Estimates, from a fitted model

# ML-estimated modulus of compression [GPa]; ML-estimated atomic volume [Å³]; ML-estimated α_L [ppm/°C]; ML-estimated Debye temperature [kelvins]; ML-estimated thermal conductivity k [W/(m K)]
CdBr = 21.2, 29.2, 38.0, 138, 1.11
CaCo3Pd6 = 149, 14.95, 15.0, 309, 35.9
HfAuPd2 = 179, 16.25, 11.3, 256, 29.9
BaCu7O12 = 132, 10.77, 10.4, 452, 6.5
K2Mg0.95Cu0.05Ru2O6 = 74, 14.19, 14.2, 340, 2.96
ReRuVFe = 278, 13.22, 9.3, 370, 18.0
NdMnAsO0.97F0.03 = 74, 18.38, 12.6, 287, 4.69
TaTi2 = 124, 17.63, 7.4, 196, 13.3
YAgAs2 = 85, 20.3, 14.7, 280, 17.6
NbOs4As12 = 160, 17.36, 8.1, 370, 4.04
Y2Sn2Se7 = 42.7, 26.4, 12.0, 208, 0.93
CaNi2S2 = 88, 16.01, 16.3, 361, 13.0
Ga7Mo6 = 174, 15.28, 9.6, 389, 12.4
Hg2SiO4 = 87, 13.71, 11.4, 227, 2.37
EuI3 = 17.0, 39.8, 25.1, 116, 0.95
Al3Sc0.9Nb0.1 = 90, 17.21, 15.2, 581, 61